Machine-learning estimates, not calculations

ML-predicted HSE06 gives the 1NN complex of substitutional Sc on the Hf site with B substituting for Zr in Hf0.5Zr0.5O2 in hafnia's polar orthorhombic form, with Hf and Zr in alternate (001) planes a binding energy (positive if they attract) (B_Zr(-1) + Sc_Hf(-1) → B_Zr–Sc_Hf(-2)) of 0.04 eV.
surrogate HSE06 gives a Cr interstitial paired with a H_i interstitial in wurtzite AlN [P63mc] a fixed-charge binding energy (q = 0) of 1.34 eV.
estimated HSE06 gives Ga occupying one P site and the N_P substitutional defect side by side in zinc-blende InP [F-43m] (remark: shallow levels aren't counted) a transition level above valence band (0/-1) of 0.89 eV.
surrogate HSE06 predicts that the B_Hf-Cu_Hf pair in monoclinic HfO2 (remark: shallow levels aren't counted) has a 0/-1 ionization level above the VBM of 1.07 eV.
surrogate HSE06 gives interstitial Ni beside C on the Y site in cubic Y2O3 [Ia-3] a pair binding energy at total charge -1 of 2.1 eV.
surrogate r2SCAN gives Ba on interstitial sites with charge +2 in GaP [F-43m] (zinc-blende) a migration barrier of 1.24 eV.
ML-predicted HSE06 predicts that one Zn atom in place of a host Ge atom immediately neighbouring the In-on-Ge substitution in germanium has a neutral-state association energy of 0.06 eV.
ML-estimated HSE06 predicts that one S atom in place of a host Si atom and interstitial Ni on neighbouring sites in Si-I has a pair binding energy (S_Si(+1) + Ni_i(0) → S_Si–Ni_i(+1)) of 0.2 eV.
ML-predicted HSE06 predicts that B on W's site next to Ti on W's site in 2H-WSe2 [P63/mmc] (remark: shallow levels aren't counted) has a position of the -1/-2 level above the VBM of 0.6 eV.
estimated HSE06 gives interstitial Te atoms in the 0 charge state in SnO2 (rutile) a long-range migration barrier of 0.67 eV.
estimated HSE06 gives B on Be's site next to C on O's site in wurtzite BeO (remark: shallow levels aren't counted) a +1/0 thermodynamic level below the CBM of 6.56 eV.
surrogate r2SCAN gives In-site Nb with an adjacent In vacancy [-1] in bixbyite In2O3 a rate-limiting migration barrier of 3.09 eV.
surrogate HSE06 gives a complex of Pd replacing a C atom and Se replacing a C atom in 4H-SiC [P63mc] a binding energy for all-neutral constituents of 2.1 eV.
ML-estimated HSE06 gives the Lu_Zr substitutional defect next to one Lu atom in place of a host Zr atom in monoclinic ZrO2 a neutral-state association energy of 1.17 eV.
ML-HSE06 gives iodine replacing an oxygen atom paired with a vacant oxygen site in β-Ga2O3 a fixed-charge binding energy (q = +3) of 0.08 eV.
estimated HSE06 gives a complex of Si on the Zn sublattice and the Sc-on-Zn substitution at nearest-neighbour separation in wurtzite ZnO [P63mc] a neutral binding energy of -0.92 eV.
surrogate HSE06 gives La occupying one W site and substitutional Ga on the W site side by side in bulk 2H-WS2 a binding energy for E_F pinned at the valence band's top of 1.34 eV.
ML-HSE06 gives a complex of the C_Zr substitutional defect and a single Al atom replacing Zr at nearest-neighbour separation in ZrSiO4 [I41/amd] a complex binding energy, Al_Zr(0) + C_Zr(0) → Al_Zr–C_Zr(0) of 0.89 eV.
ML-predicted HSE06 predicts that the Ag-on-Si substitution immediately neighbouring one B atom in place of a host Si atom in α-quartz SiO2 [P3221] has an energy lowering upon pairing, Ag_Si(0) + B_Si(0) → Ag_Si–B_Si(0) of 1.63 eV.
surrogate HSE06 predicts that Ga on B's site next to interstitial Be in BN [F-43m] has a complex binding energy for total charge +2 of 0.41 eV.
estimated HSE06 predicts that substitutional rhenium on the gallium sublattice beside indium in place of one gallium atom in zinc-blende GaAs has a binding energy for In_Ga(0) + Re_Ga(+1) → In_Ga–Re_Ga(+1) of 0.07 eV.
ML-HSE06 predicts that a complex of a H atom at an interstitial site and a Na interstitial in wurtzite GaN has a binding energy in the neutral charge state of 1.66 eV.
ML-HSE06 gives one Cl atom in place of a host Te atom as a nearest neighbour of a single Si atom replacing Cd in cubic CdTe (remark: shallow levels aren't counted) a thermodynamic charge transition level (+3/+1) from the valence band of 0.7 eV.
ML-HSE06 predicts that N on O's site next to Sr on Hf's site in zircon-type HfSiO4 (remark: shallow levels aren't counted) has a location of ε(+3/+2) above the valence band edge of 1.17 eV.